IrSiO [P21/c], (100) slab; ML-r2SCAN+rVV10; ionization energy: 5.6 eV
K2PtRh2O6 [C2/m], (10-1) slab; ML-r2SCAN; ionization energy: 3.5 eV
Sr2ScO3Cl [C2/m], (20-1) slab; ML-r2SCAN; ionization energy: 5.5 eV
SO5 [C2], (100) surface; ML-r2SCAN+rVV10; ionization energy: 9.3 eV
Li3ScAs2 [R-3m], (0001) surface; ML-r2SCAN; ionization energy: 3.0 eV
BaY2O4 [Pnma], (001) surface; ML-r2SCAN; ionization energy: 4.9 eV
Cs2AgTaS4 [Fddd], (001) slab; ML-r2SCAN+rVV10; ionization energy: 4.8 eV
Ca2ScTaSi2O10 [P-1], (110) surface; ML-r2SCAN; ionization energy: 6.8 eV
K2RbAg3AsP [R-3m], (01-18) slab; ML-r2SCAN+rVV10; ionization energy: 3.1 eV
Ra3Sc2IrO9 [P-3m1], (10-12) surface; ML-r2SCAN; ionization energy: 4.6 eV
InBiO3 [P-6m2], (11-20) slab; ML-r2SCAN; ionization energy: 5.7 eV
Sc2SnO5 [C2/c], (20-1) slab; ML-r2SCAN+rVV10; ionization energy: 6.8 eV
TlInS2 [R-3m], (10-11) slab; ML-r2SCAN+rVV10; ionization energy: 5.0 eV
La2CaSiO6 [R-3], (10-14) slab; ML-PBEsol; ionization energy: 5.6 eV
ZrSnCl6 [P2/c], (010) slab; ML-r2SCAN+rVV10; ionization energy: 7.2 eV
Cs2Ni2Si2O7 [P63/mcm], (10-10) slab; ML-r2SCAN+U; ionization energy: 3.7 eV
Hf3Rh2CuInSb2 [Imm2], (010) slab; ML-PBEsol; ionization energy: 4.0 eV
ordered Nb1.75Ta0.25O5 [Immm], (110) slab; ML-r2SCAN; ionization energy: 6.8 eV
Sr4PtTi3Si4Se20 [P-1], (110) slab; ML-r2SCAN; ionization energy: 5.6 eV
Ge2Mo7S22 [C2], (001) slab; ML-r2SCAN+rVV10; ionization energy: 5.7 eV
BaAgScSe3 [Pnma], (210) slab; ML-r2SCAN; ionization energy: 4.8 eV
Na5AuSb2 [R-3m], (01-12) slab; ML-r2SCAN+rVV10; ionization energy: 2.7 eV
Ca4In6Te5Se6 [P1], (010) surface; ML-r2SCAN+rVV10; ionization energy: 5.1 eV
CaAlGaSe2S2 [P-1], (001) slab; ML-r2SCAN+rVV10; ionization energy: 6.2 eV
SrCaYAgHg2O6 [P21/m], (011) slab; ML-r2SCAN+rVV10; ionization energy: 5.0 eV
Mg2CdCaSe4 [I-42m], (102) surface; ML-r2SCAN; ionization energy: 6.0 eV
K4SiSe2S2 [P21212], (011) slab; ML-r2SCAN+rVV10; ionization energy: 3.7 eV
FeV3(PO4)6 [R3], (11-26) surface; ML-r2SCAN+U; ionization energy: 8.1 eV
MgSi12C2 [Imma], (101) slab; ML-r2SCAN; ionization energy: 4.7 eV
Ni5ZrO4(BO3)2 [Pnma], (110) slab; ML-r2SCAN+U; ionization energy: 5.4 eV
InGaSeS [P-3m1], (0001) slab; ML-r2SCAN+rVV10; ionization energy: 6.0 eV
P2Cl4 [P21/c], (010) slab; ML-r2SCAN; ionization energy: 6.2 eV